Approximate values from a learned model for possibly hypothetical materials (not calculations)

[ML-DFT-PBEsol] C2Mn2NbZn (space group P63/mmc): spontaneous magnetization = 0.238 T
[ML-DFT-r2SCAN] Ga4HfMn5 (space group P4/mmm): ε2^inter(1.5 eV) = 24.2
[ML-DFT-r2SCAN] O5Sc2SeSr3 (0 0 1) (space group P4/mmm), from the bulk band edges: electron affinity = 2.94 eV
[ML-DFT-HSE06] N3NbSr2 (space group C2/c), Ta(Nb) center (remark: further charges may be stable): (0/+1) CTL below the CBM = 3.02 eV